At the ML-DFT-r2SCAN level, MgPt₆Sb(104) surface (space group P4/mmm) shows a ΔE_ads(CO) at the r²SCAN level of -2.07 eV.

At the ML-r²SCAN+U level, LiPtAsO4 (space group Pnma) shows an effective mass of electrons of 0.91 m_0.

According to ML-DFT-HSE06, Y₂₅.₅Si₁₂.₅Sc₃.₈O₃₆.₇N₂₁.₅ glass (remark: a learned potential made the glass) has an estimated energy gap including band tails of 3.88 eV.

At the ML model of a learned potential level, amorphous Si63La37 oxide shows a ρ_mass of 3.90 g/cm^3.

According to ML-DFT-r2SCAN, RbZnAs(112̄4) surface (space group P6₃/mmc) has a surface energy of 0.45 J m-2.

According to ML-r²SCAN+rVV10, CaAg₆Ge₉Te₁₃ (space group P6₃mc) has a formation energy per atom of -0.14 eV per atom.

According to ML-DFT-HSE06, SrHf₈Zr₇O₃₂ (space group Cm) has an estimated energy band gap of 4.96 eV.

At the ML-RPBE level, Y₂Sb₇OsAu₈Ge₉(010) surface (space group Imm2) shows an E_ads(H) from RPBE of -0.03 eV.

At the ML-r²SCAN+rVV10 with HSE06 band edges level, monolayer ZrS2 on Cu(100) (remark: this method failed a lab check) shows an n-type Schottky barrier height of 0.37 eV.

According to ML-r²SCAN+rVV10, C₆H₆ClN (space group P2₁/c) has a hole effective mass of 5.9 m_0.

According to ML-DFT-r2SCAN, the (001) surface of Ca5ZnTe (space group P4/mmm) has an O adsorption energy (r2SCAN) of -3.24 eV.

At the ML-DFT-r2SCAN level, Hf₂Ir₅Sn (space group Pbam) shows an estimated energy band gap of 0.00 eV.

According to ML-DFT-r2SCAN, Ba₂Sc₃Zn₄Ag₃Sn₆Ge (space group Pnma) has a formation energy per atom of -0.48 eV per atom.

According to an ML model of a dielectric-dependent hybrid + spin-orbit coupling, a LaAlO₃/Ba₀.₅Sr₀.₅Hf₀.₂₅Ti₀.₇₅O₃ heterostructure, coherently strained to (001)-oriented LaAlO₃ (remark: this method failed a lab check) has a conduction band offset Ec(Ba₀.₅Sr₀.₅Hf₀.₂₅Ti₀.₇₅O₃) − Ec(LaAlO₃) of -1.95 eV.

According to ML-DFT-HSE06, chlorine incorporated on the selenium sublattice (Cl_Se) in Cu₂HfTe₂Se (space group C2/m) (remark: further charges may be stable) has a (+/0) charge transition level above the VBM of 0.80 eV.

According to ML-DFT-r2SCAN, Sc₂Ru₃Si (space group P6₃/mmc) has a formation energy per atom of -0.62 eV per atom.